HfIrIn (space group P-62m) was studied in ML-r²SCAN, where its phonon free energy at 1000 K equals -471 meV/atom.
Within ML-r²SCAN, Sc2CoRh3B4 (space group P-4m2) is found to have an interband imaginary permittivity ε″ at 0.5 eV of 48.